Estimated by a model fitted to DFT

| formula | functional | remark | ideal work of separation [J m-2] |
|---|---|---|---|
| I4/m Ti5Se4(100) on P4/nmm Ta2Se(001) | surrogate r2SCAN+rVV10 | - | 0.5 |
| BiInO3 (100) [Pna21]/Li2S (110) [Fm-3m] junction | surrogate r2SCAN+rVV10 | - | 1.2 |
| Nb3B2 (100) [P4/mbm]/Ta4N5 (100) [I4/m] junction | surrogate r2SCAN+rVV10 | - | 3.2 |
| Pm-3n Nb3Pt(111) on Cmc21 Ag2GeS3(100) | surrogate r2SCAN+rVV10 | this method failed a lab check: work of separation | 3 |
| ScSe (100) [Fm-3m]/NaRhO2 (10-14) [R-3m] junction | surrogate r2SCAN+rVV10 | this method failed a lab check: work of separation | 2.2 |
| Bi2Ti4O11 (201) [C2/c]/YOF (0001) [R-3m] junction | surrogate r2SCAN+rVV10 | - | 0.7 |
| Pm-3n V3Si(100) on P63/mmc Mg(10-10) | surrogate r2SCAN+rVV10 | - | 2.2 |
| Nb3B4 (001) [Immm]/PdSi (111) [Pnma] junction | surrogate r2SCAN+rVV10 | - | 3.8 |
| Al (100) [Fm-3m]/SrGa4 (103) [I4/mmm] junction | surrogate r2SCAN+rVV10 | - | 1.5 |
| Ru (10-10) [P63/mmc]/YCuS2 (001) [Pnma] junction | surrogate r2SCAN+rVV10 | this method failed a lab check: work of separation | 1.5 |
| NiSi (001) [Pnma]/CoSn (10-10) [P6/mmm] junction | surrogate r2SCAN+rVV10 | - | 3.2 |
| CaCO3 (10−14) covered by Re (0001) | surrogate r2SCAN+rVV10 | this method failed a lab check: a work of adhesion's change between two substrates | 1 |